Estimates, from a fitted model

# ML-estimated Young's modulus [gigapascals]; ML-estimated Debye characteristic temperature [K]; ML-estimated bulk modulus [GPa]; ML-estimated volume per atom [Å³]; ML-estimated ΔH_f [eV per atom]
La0.56Ca0.44B6: 340 880 180 9.9 -0.46
Mn1.8GaNi1.2 (F-43m): 150 350 120 13.0 -0.27
Nb0.765B1.53Co0.47: 490 770 280 9.6 -0.71
Hf3AlC1.9N0.1: 290 450 170 15.0 -0.9
CoKO4V: 63 360 51 14.8 -2.1
Fe4GeO8: 180 560 180 11.0 -1.7
Nb0.6Mn2.4: 210 420 150 13.4 -0.11
C5NbScTaTiZr: 430 650 230 11.7 -0.9
Se7Sn2Y2: 55 210 43 26 -1.2
Cu4Ge8La: 130 320 100 17.2 -0.22
NTiV: 340 660 230 11.2 -1.3
AlH10Li4N3: 52 550 23 8.6 -0.44
Nb0.9Sn0.98Te0.1: 170 320 120 21 -0.31
Al2CaGd2O7: 260 590 180 11.1 -3.6
Br6OSr6Te2: 39 180 31 32 -2.4
Ni0.38Pt0.62: 230 300 240 13.6 -0.08
YTi2N (P63/mmc): 170 460 130 16.2 -1.1
Nb0.03SiV0.97: 280 640 170 13.3 -0.52
AlNd3Ta2: 79 200 71 25 -0.12
CInN4Zr4 (Fm-3m, cubic): 280 480 180 13.2 -1.4
Ni6Ta7: 260 320 220 14.3 -0.28
NOTiZr: 300 580 210 11.2 -2.4
Mg2.99Er0.01Sb1.5Bi0.5: 38 210 41 27 -0.46
La2MgSi2: 110 340 65 25 -0.71
Sc0.82Sr0.18Rh2: 180 320 170 16.4 -0.63
GaNaSe2 (R-3m, rhombohedral): 48 230 36 23 -1.0
BMgW: 270 460 170 13.0 -0.20
Ho3In2Ga3S12: 72 280 64 22 -1.4
AgAlGe: 100 300 90 18.1 -0.07
Ti2AlC0.53N0.47: 290 730 150 13.4 -1.0
LuZn2: 110 270 77 19.1 -0.42
TiC0.9215Os0.0485: 450 850 240 10.6 -0.9